Surrogate-model predictions

The complex formed by Ag replacing Hf and Te replacing O (Ag_Hf–Te_O) in monoclinic hafnia was studied in surrogate hybrid DFT (HSE06), where its binding energy (positive if they attract) (between neutral defects) equals 4.46 eV.

Within estimated DFT (r2SCAN), Bi migration by the vacancy mechanism in SiC in P63mc (4H, on Si's site, paired with a vacancy of Si, charge 0) is found to have a migration barrier of 5.28 eV.